compound, theory, remark, interfacial cleavage energy [J/m^2]
V (110)/NiGe (210) interface, ML-r2SCAN+rVV10, this method failed a lab check, 3.72